# Surrogate-model predictions for real and hypothetical materials (not calculations)

melt-quenched amorphous Ge13Sb12Te30S45 (at.%) by ML-r²SCAN+D3 (remark: a learned potential made the glass) -> form. energy -0.12 eV atom⁻¹
amorphous Ge45As10Se45 by ML-r²SCAN+D3 (remark: a learned potential made the glass) -> form. energy -0.08 eV atom⁻¹
melt-quenched amorphous Si48Te52 (at.%) by ML-r²SCAN+D3 (remark: a learned potential made the glass) -> form. energy 0.01 eV atom⁻¹
amorphous Sb94Ta6 oxynitride with 22% N by ML-r2SCAN meta-GGA (remark: a learned potential made the glass) -> form. energy -1.43 eV atom⁻¹
amorphous Ga38S62 by ML-r²SCAN+D3 (remark: a learned potential made the glass) -> form. energy -0.70 eV atom⁻¹
melt-quenched amorphous (SiO2)0.647(Y2O3)0.176(SrO)0.176 by ML-r2SCAN meta-GGA (remark: a learned potential made the glass) -> form. energy -3.27 eV atom⁻¹
melt-quenched amorphous (La2O3)0.493(SiO2)0.507 by ML-r2SCAN meta-GGA (remark: a learned potential made the glass) -> form. energy -3.47 eV atom⁻¹
melt-quenched amorphous (Y2O3)0.32(Al2O3)0.242(SiO2)0.438 by ML-r2SCAN meta-GGA (remark: a learned potential made the glass) -> form. energy -3.37 eV atom⁻¹
melt-quenched amorphous Ga5Ge19Se61S15 (at.%) by ML-r²SCAN+D3 (remark: a learned potential made the glass) -> form. energy -0.17 eV atom⁻¹
amorphous As72Sr16Mg6Ti6 oxynitride with 23% N by ML-r2SCAN meta-GGA (remark: a learned potential made the glass) -> form. energy -1.83 eV atom⁻¹
melt-quenched amorphous (Ta2O5)0.579(La2O3)0.29(SiO2)0.131 by ML-r2SCAN meta-GGA (remark: a learned potential made the glass) -> form. energy -3.18 eV atom⁻¹
melt-quenched amorphous Ga4Si33Te37Se26 (at.%) by ML-r²SCAN+D3 (remark: a learned potential made the glass) -> form. energy -0.15 eV atom⁻¹
melt-quenched amorphous Al6Ge9As70Sb15 (at.%) by ML-r²SCAN+D3 (remark: a learned potential made the glass) -> form. energy -0.10 eV atom⁻¹
melt-quenched amorphous Ga16Ge37Te10S37 (at.%) by ML-r²SCAN+D3 (remark: a learned potential made the glass) -> form. energy -0.23 eV atom⁻¹
amorphous Ga11Si5Te53S31 by ML-r²SCAN+D3 (remark: a learned potential made the glass) -> form. energy -0.20 eV atom⁻¹
amorphous Ge15Mn13Sb12Se35S25 by ML-r²SCAN+D3 (remark: a learned potential made the glass) -> form. energy -0.35 eV atom⁻¹